Values estimated by a neural network (not simulated directly)

β-Al0.75In0.25GaO3/β-(Al0.625Ga0.375)2O3 heterojunction, pseudomorphic on β-Al0.75Ga1.25O3(001) by an ML model of a dielectric-dependent hybrid+SOC (remark: this method failed a lab check) -> band offset VBM(β-Al0.75In0.25GaO3) − VBM(β-Al1.25Ga0.75O3) 0.22 eV
Ag2CdBr4 in No. 121 by ML-r2SCAN+rVV10 -> hole effective mass 1.57 m0
monolayer WSe2 on Nb2CS2 by ML-r2SCAN+rVV10 -> unrelaxed work of adhesion 0.36 J/m2
NbS2/monolayer PdS2 contact by ML-r2SCAN+rVV10 with HSE06 band edges (remark: this method failed a lab check) -> Schottky barrier to the conduction band 1.66 eV
Sc4Cu3Os2Pt2Au4 in R3m by ML-DFT-r2SCAN -> ΔE_f -0.53 eV/atom
a-La0.6Zr0.4O0.904N0.531 by ML-DFT-r2SCAN (remark: a learned potential made the glass) -> static dielectric constant 27.3
Hf5O9S in No. 14, S–Hf antisite pair, charge: 0 by ML-DFT-r2SCAN -> formation energy of a close antisite pair 8.21 eV
KGaGeO4 in No. 173 by ML-DFT-r2SCAN -> CBM effective mass 0.43 m0
Y(SeO3)F in P21/c, (101) surface, from the bulk band edges by ML-DFT-r2SCAN -> ionization energy 7.26 eV
amorphous 66.7SiO2–22La2O3–11.3Y2O3 (mol%) by ML-DFT-r2SCAN (remark: a learned potential made the glass) -> predicted E_g including tail states 4.57 eV
Zn2GeAs2O7 in No. 71, Zn–Ge antisite pair, charge: 0 by ML-r2SCAN+U -> formation energy of a close antisite pair 1.36 eV
CaSe in No. 62, at T = 300 K by ML-DFT-r2SCAN -> isotopically pure lattice thermal conductivity 5.6 W/m·K
YMgIn2 in P4/mmm by ML-DFT-r2SCAN -> K_0 59 GPa
C6H16N2O6P2Pb in C2/c by ML-r2SCAN+rVV10 -> predicted E_gap 4.60 eV
orthorhombic Sr2Nb2O7(010)/α-Bi2Ti4O11(100) heterostructure by ML-r2SCAN+rVV10 with HSE06 band edges -> band offset VBM(Sr2Nb2O7) − VBM(Bi2Ti4O11) -0.72 eV
PtSn on diamond(110) by ML-DFT-r2SCAN -> interfacial energy per unit area (γ_int) 4.62 J/m2
Ga3Li2S in No. 213, (211) slab by an ML model of the study of adsorption in HSE06 (starting from r2SCAN+rVV10's structures) -> adsorption energy E_ads of H at the HSE06 level -0.17 eV
Hf5Si5SnGe3 in No. 139 by ML-DFT-r2SCAN -> K_0 127 GPa
ordered Al0.8Ga1.2O3 in No. 146, aluminum-site scandium by ML-r2SCAN with HSE06 band edges (remark: further charges may be stable) -> transition level ε(0/1+) measured from the VBM 0.85 eV
Rb2TeO4 in No. 12, (001) slab, from the bulk band edges by ML-DFT-HSE06 -> ionization energy 6.81 eV
Ti2In5/3C-SiC(110) interface by ML-r2SCAN with HSE06 band edges (remark: this method failed a lab check) -> Schottky barrier to the conduction band 0.52 eV
La2MoO6 in No. 15, (100) slab, from the bulk band edges by ML-DFT-HSE06 -> ionization energy 6.34 eV
P21/c NdSe2(100) on P63/mmc Al5C3N(0001) by ML-r2SCAN+rVV10 with HSE06 band edges (remark: 4f levels left out) -> band offset VBM(NdSe2) − VBM(Al5C3N) -0.09 eV
Cs6Ge2OS6 in No. 14, (010) slab, from the bulk band edges by ML-r2SCAN+rVV10 -> ionization energy 3.76 eV
Cu3TaSe4 in No. 215 by ML-DFT-HSE06 -> optical permittivity ε_opt 6.00
CaMgO2 in No. 59 by ML-DFT-HSE06 -> ΔE_f -2.84 eV/atom
orthorhombic Hf3AlN(001)/orthorhombic Rb2PtS2(001) Schottky contact by ML-r2SCAN+rVV10 with HSE06 band edges (remark: this method failed a lab check) -> Schottky barrier to the conduction band 1.62 eV
Re(0001)/monolayer SnS2 contact by ML-r2SCAN+rVV10 -> unrelaxed work of adhesion 6.51 J/m2
YbAg2Si2 in No. 139 by ML-PBEsol+SOC -> room-temperature resistivity 9.5 micro-ohm cm
CuPd(110) on MnP-structured NiSi(210) by ML-r2SCAN+rVV10 (remark: this method failed a lab check) -> separation work 3.48 J/m2
Ba7Cu14Si7Ag4B9Se37 in C2/m by ML-r2SCANh -> ΔE_f -0.72 eV/atom
Sr2Pt3Al4Ge in No. 115 by ML-DFT-r2SCAN -> ΔE_f -0.91 eV/atom